# Output of a DFT surrogate for known or invented materials (not calculations)

ML-r2SCAN run on AgBiPdF6 [P42nm] finished: electron effective mass = 20 m_0
ML-r2SCAN run on Ba2CrF6 [Cmce] finished: electron effective mass = 10 m_0
ML-r²SCAN+rVV10 run on Tl3PmS3 [P21/m] finished: electron effective mass = 0.5 m_0
ML-r2SCAN run on Li2BON [Pmmn] finished: electron effective mass = 0.7 m_0
ML-r²SCAN+rVV10 run on Sr4SnS5 [I4] finished: electron effective mass = 0.4 m_0
ML-r²SCAN+U run on Bi2BMoO7 [P21] finished: electron effective mass = 2.2 m_0
ML-r2SCAN run on LiHgZn3InS6 [C2] finished: electron effective mass = 0.22 m_0
ML-r2SCAN run on Cs2BLa3O12 [C2/m] finished: electron effective mass = 2.0 m_0
ML-r²SCAN, without spin-orbit coupling, over all directions run on Sr3Mg2As2Pb2Se7 [Cmce] finished: electron effective mass = 0.5 m_0
ML-HSE06 with spin-orbit coupling where it matters, over all directions run on MgGaAsS [R3m] finished: electron effective mass = 0.15 m_0
ML-r2SCAN run on Na4BiIn3S8 [R-3m] finished: electron effective mass = 0.4 m_0
ML-r²SCAN+rVV10 run on Li2MgGa4Te5As2 [P-1] finished: electron effective mass = 0.22 m_0
ML-r2SCAN run on Sn2GeS4 [Pnma] finished: electron effective mass = 0.6 m_0
ML-r²SCAN+rVV10 run on AgIn2O2(OH)4 [P-1] finished: electron effective mass = 5 m_0
ML-r²SCAN+U run on Ca2MnMoO6 [C2/m] finished: electron effective mass = 1.8 m_0
ML-r²SCAN+rVV10 run on Ba3AlO3NHF [P-1] finished: electron effective mass = 1.4 m_0